| crystal | symmetry | system | theory | result |
|---|---|---|---|---|
| La₂LuSO₆ | P2₁/c, monoclinic | temp. 300 K | ML-DFT-r2SCAN | lattice thermal diffusivity 1.2 mm²/s |
| ordered Mg<sub>0.5</sub>Cd<sub>0.25</sub>Hg<sub>0.25</sub>O | No. 1 | calculated at 300 K | ML-DFT-r2SCAN | lattice thermal conductivity 5 W/(m K) |